amorphous Ga68In16Ba16 oxide
functional: ML-r2SCAN meta-GGA
remark: a learned potential made the glass
static dielectric constant: 12

a-Hf$_{0.92}$Al$_{0.08}$O$_{x}$N$_{y}$ (N/(N+O) = 0.18)
functional: ML-r²SCAN with HSE06's shift
remark: a learned potential made the glass; this method failed a lab check
estimated Tauc gap: 4.1 eV

Ni$_{2}$GeO$_{4}$ (nickel germanate) [Imma], (211) slab
functional: ML-r²SCAN+U+rVV10
surface energy: 1.9 J/m²

RaThP2 [R-3m]
functional: ML-r²SCAN+rVV10
shear modulus: 39 GPa

RbSrInO3 [Cmcm], O migration by the vacancy mechanism, charge: -2, path: the easiest
functional: ML-HSE06 on a learned potential's paths
migration barrier: 0.6 eV

Mn4Al8Fe7Cu3Pd9 [Pm-3m], (100) surface
functional: ML-GGA-PBEsol
surface energy: 2.0 J/m²

Mn$_{4}$Sc$_{15}$In [P4/mmm]
functional: ML-r2SCAN meta-GGA
plasma frequency: 1.8 eV

NaCrTiO4 [P21/c]
functional: ML-r²SCANh
static dielectric constant: 20

In$_{3}$SnS$_{4}$ [P2$_{1}$]
functional: ML-r2SCAN meta-GGA
electronic permittivity: 9

Ca$_{2}$B$_{2}$O$_{5}$ (calcium pyroborate) [Ima2], Li dopant on a Ca site (LiCa)
functional: ML-r²SCAN with HSE06 band edges
remark: further charges may be stable
transition level above valence band (0/-1): 1.4 eV

LaCu$_{2}$Ge$_{2}$ [I4/mmm], (112) slab
functional: ML-r2SCAN meta-GGA
work function: 4.0 eV

gold(110) contact to molybdenum ditelluride monolayer
functional: ML-r²SCAN+rVV10 with HSE06 band edges
remark: this method failed a lab check
electron barrier: 0.5 eV

Zr$_{6}$Pd$_{7}$In$_{16}$ [Fm$\bar{3}$m]
functional: ML-r2SCAN meta-GGA
estimated band gap: 0.0 eV

interface of barium stannate with calcium stannate on Ca$_{0.5}$Pb$_{0.5}$Hf$_{0.25}$Sn$_{0.75}$O$_{3}$(001)
functional: an ML model of a dielectric-dependent hybrid+SOC
remark: this method failed a lab check
electron barrier from the first layer into the second: 1.1 eV

hexagonal ruthenium(0001) covered by pyrite copper disulfide (100)
functional: ML-r²SCAN+rVV10
remark: this method failed a lab check
work of separation: 2.8 J/m²

α-CaF$_{2}$(110) covered by cubic potassium bromide (110)
functional: ML-r²SCAN+rVV10
remark: this method failed a lab check
work of separation: 0.4 J/m²

Ru$_{3}$O$_{4}$F$_{4}$ [P2/c]
functional: ML-DD-RSH-CAM with spin-orbit coupling
estimated band gap: 2.1 eV

NaCaP [P$\bar{6}$2m]
functional: ML-r²SCAN0
remark: without LO-TO splitting
highest zone-center phonon: 293 cm⁻¹

TaGaO4 [I41/amd]
functional: ML-r2SCAN meta-GGA
electron effective mass: 1.4 electron masses

Ba$_{3}$WO$_{6}$ (tribarium tungstate) [I4/m], C dopant on an O site (CO)
functional: ML-HSE06 hybrid DFT
remark: further charges may be stable
transition level above valence band (0/-1): 2.9 eV

interface of silver niobate with Ba$_{x}$Pb$_{1-x}$TiO$_{3}$ (x = 0.5) on CaHfO$_{3}$(001)
functional: an ML model of a dielectric-dependent hybrid+SOC
remark: this method failed a lab check
hole barrier from the first layer into the second: 0.0 eV

DyZn$_{15}$Si$_{6}$P$_{3}$O$_{39}$ [P2$_{1}$/c], O self-interstitial (O$_{\mathrm{i}}$)
functional: ML-HSE06 hybrid DFT
remark: further charges may be stable; 4f levels left out
transition level above valence band (+1/0): 0.8 eV

YMgInSe$_{4}$ [Imma], Te dopant on an Y site (TeY), growth conditions giving the lowest defect formation energy
functional: ML-r²SCAN+rVV10 with HSE06 band edges
remark: further charges may be stable
formation energy with Fermi level in mid gap: 0.9 eV

Rb4Mg2MoO7 [Cc], (010) surface
functional: ML-r2SCAN meta-GGA
surface energy: 0.5 J/m²

CsBeVO$_{4}$ [Pnma]
functional: ML-HSE06 hybrid DFT
estimated band gap: 5.1 eV

Hf3Nb on amorphous Al2O3
functional: ML-r2SCAN meta-GGA
remark: a learned potential made the glass
unrelaxed work of separation: 3.9 J/m²

BaCaF$_{4}$ [P$\bar{6}$], at 300 kelvin
functional: ML-r2SCAN meta-GGA
isotopically pure lattice thermal conductivity: 2.0 W/(m K)

TlLuSe$_{3}$ [P2$_{1}$], (001) slab
functional: an ML model of the study of adsorption in HSE06+D4 (starting from r²SCAN's structures)
adsorption energy of H by HSE06+D4: 0.8 eV

V$_{2}$CGe MAX phase
functional: ML-r2SCAN meta-GGA
remark: without LO-TO splitting
highest zone-center phonon: 662 cm⁻¹

Ba$_{2}$SrMgTa$_{2}$O$_{9}$ [Pnma]
functional: ML-HSE06 hybrid DFT
estimated band gap: 4.8 eV

Rb$_{4}$TlBr$_{5}$ [I4/m]
functional: ML-r²SCAN+rVV10
electron effective mass: 0.7 electron masses

AgInSe$_{2}$ (silver indium diselenide) [I$\bar{4}$2d], antisite In on the Se sublattice (InSe)
functional: ML-HSE06 hybrid DFT
remark: further charges may be stable
transition level above valence band (0/-1): 1.1 eV